About these data: all values are estimated by a machine-learned model of the named method and are neither calculated nor measured. Some random noise has been added.

The short answer is that the surrogate r2SCAN segregation energy per dopant atom for a single Fe interstitial at the boundary between Ge(001) and a film of ScB2 (remark: an idealized interface) is -3.1 eV.
Q: What is the surrogate HSE06 neutral-pair binding energy for W occupying one Si site paired with Ta at an interstitial site at nearest-neighbour distance in SiGe, ordered as zinc blende (the real alloy is random)? A: 2.4 eV.
If surrogate r2SCAN is used for an interstitial Cu atom at the plane of contact between Sn and Si(001) (remark: an idealized interface), the resulting interface segregation energy (referenced to the dopant inside the semiconductor, negative if the best interface site attracts it) is about -1.5 eV.
For the binding energy for monolayer MoTe2 with an adsorbed Ti atom sitting right next to Hf on the Te sublattice (remark: all defects neutral), the surrogate HSE06 value is 1.24 eV.
For Sb(0001) on B-ended ScB2(11-21) (aluminium diboride structure) with P at 1 monolayer coverage where the two meet (remark: this method has passed no lab check, and failed one on pairs that react), we find the surrogate r2SCAN+rVV10 relaxed work of adhesion to be 0.36 J/m².
